1. LaGe2 (Fd-3m, no. 227): ML-r2SCAN predicted band gap 0.0 eV
2. MoReGe3As (Cm, no. 8): ML-r2SCAN predicted band gap 0.0 eV